Output of a DFT surrogate for possibly hypothetical materials (not simulated directly)

When HfTiO4 (space group C2/m) is calculated with ML-r2SCAN meta-GGA, the mean electron effective mass is 2.8 electron masses.
When KFe4Mo3Se3O22 (space group Cmcm) is calculated with ML-r²SCAN+U, the mean electron effective mass is 9.3 electron masses.
We ran ML-r²SCAN+rVV10 on Sr2AlGa3S8 (space group Pnnn) and found that its mean electron effective mass is 0.55 electron masses.
When Ac2H4Se (space group R-3m) is calculated with ML-r2SCAN meta-GGA, the mean electron effective mass is 0.77 electron masses.
We ran ML-r2SCAN meta-GGA on HHgAsO4 (space group Pnma) and found that its mean electron effective mass is 0.37 electron masses.
When Na2SrCl4 (space group Pbam) is calculated with ML-r²SCAN+rVV10, the mean electron effective mass is 0.45 electron masses.
We ran ML-r²SCAN+rVV10 on AlTe2NO10 (space group Fdd2) and found that its mean electron effective mass is 1.11 electron masses.
We ran ML-r²SCAN+U on ScCrO4 (space group C2221) and found that its mean electron effective mass is 2.8 electron masses.